Estimates, from a fitted model

Table. ML-estimated refractive index.
CsCoAsO4: 1.7
TiTl2Sn3O9: 2.2
BeSiAs2: 3.2
tetragonal NaRbN3I (P4/mbm, No. 127): 1.7
TmTeF: 2.6
Rb2Zn2S3O12: 1.6
Ba0.872Ca0.983Sr0.147C2O5.88S0.12 (P321): 1.7
SrBiCO4F: 1.9